Estimated by a model fitted to DFT

ML-predicted r²SCAN+rVV10 run on film of orthorhombic Y3Ge5(011) on tetragonal ZrH2(101) finished: work of separation (WoS) = 2 J/m^2
ML-predicted r²SCAN+rVV10 run on film of cubic LaSe(100) on trigonal Li2ZrF6(10-10) (remark: this method failed a lab check: work of separation) finished: work of separation (WoS) = 0.4 J/m^2
ML-predicted r²SCAN+rVV10 run on film of hexagonal PtSb(10-10) on SiO2(100) (P41212) (remark: this method failed a lab check: work of separation) finished: work of separation (WoS) = 1.5 J/m^2
ML-predicted r²SCAN+rVV10 run on I4/mmm Pt2Si(101) on P6322 BaAl2O4(10-10) (remark: this method failed a lab check: work of separation) finished: work of separation (WoS) = 1.2 J/m^2